ML estimates for real and hypothetical materials (not first-principles results)

formula	space group	case	functional	result
VPt deposited on Si(111)	-	-	ML-DFT-r2SCAN	interface energy E_int 0.00 J m⁻²
La2CaO4	P4_2/ncm	oxygen interstitial migration, ion charge: -2, path: the easiest	ML-r2SCAN on a learned potential's paths	barrier height for migration 0.92 eV
PdSi3P4	I-42m	Pd migration by the vacancy mechanism, path: the easiest	ML-HSE06 on a learned potential's paths	barrier height for migration 2.11 eV
SiNi6P2Pd6Au	Cc	(31-2) slab	an ML model of the study of adsorption in HSE06+D4 (starting from r2SCAN's structures)	E_ads(O) from HSE06+D4 0.20 eV